LiPr(SO4)2 [P-1], absolute temperature 300 K by ML-r2SCAN meta-GGA => lattice thermal conductivity κ_pure of isotopically pure material 1.86 W m-1 K-1
NaVO2(PbO4)·H2O [P21/c] by ML-r2SCAN meta-GGA => directionally averaged lattice thermal conductivity κl at room temperature for a monoisotopic composition (Peierls–Boltzmann equation, r2SCAN) 1.06 W m-1 K-1